Within ML-DFT-r2SCAN, Ag₃NiF₈ [C222] is found to have a mean-field ordering temperature of 156 K.